README: all listed values are machine-learned estimates of what the stated method would give and should not be cited as calculations or measurements. Some random noise has been added.

Method: ML-predicted r2SCAN meta-GGA; property: segregation energy (negative when the best interface site is more stable than a site inside the semiconductor); structure: Hf at an interstitial site sitting between the Ca film and the Si (001) surface (remark: an idealized interface); value: -1.2 eV.
System: the Fe interstitial at the interface of Si (111) with an overlayer of Hf3Si2 (remark: an idealized interface); functional: ML-predicted r2SCAN meta-GGA; bulk-to-interface segregation energy: -2.5 eV.
For an interface between Ag3Sb (relaxed from COD 1510041) and Si (111) containing Be at a site normally held by Si (remark: an idealized interface), ML-predicted r2SCAN meta-GGA gives the bulk-to-interface transfer energy (dopant energy at the best interface site minus that in the semiconductor) as about -1.10 eV.
Our ML-predicted r2SCAN meta-GGA estimate of the interface segregation energy (lowest-energy interface site minus semiconductor bulk site) for Bi on the Ge sublattice in the interfacial region of V/Ge (001) (remark: an idealized interface) is -1.53 eV.
The predicted segregation energy (negative when the best interface site is more stable than a site inside the semiconductor) for Ta5Si3 on Si (111) with a single C interstitial at the interface (remark: an idealized interface), using ML-predicted r2SCAN meta-GGA, is -2.8 eV.
For the segregation energy (best interface site versus semiconductor bulk, negative values favour pile-up) for the AlLaO3/Ge (001) interface with the H_i defect (remark: an idealized interface; a learned potential made the glass), the ML-predicted r2SCAN meta-GGA value is -2.38 eV.
For Mg on a host lattice site at the interface between ScNiSi and Si (001) (remark: an idealized interface), ML-predicted r2SCAN meta-GGA gives the interface segregation energy (referenced to the dopant inside the semiconductor, negative if the best interface site attracts it) as -2.7 eV.
ML-predicted r2SCAN meta-GGA | a single Au interstitial where CrGe meets Si (111) (remark: an idealized interface) | best-site segregation energy (interface minus semiconductor interior) | -1.1 eV
Based on ML-predicted r2SCAN meta-GGA, the interface segregation energy for one Sc atom in an interstitial position where Ni meets Si (001) (remark: an idealized interface) is estimated at about -3.8 eV.
